BaSnCl6 (R-3m, #166), (01-12) facet, from the bulk band edges by ML-r2SCAN -> ionization potential 8.0 eV
glassy CoZrFeP (atomic ratio Co:Zr:Fe:P = 48:15:13:24) by ML-r2SCAN (remark: a learned potential made the glass) -> mass density 7.4 g/cm^3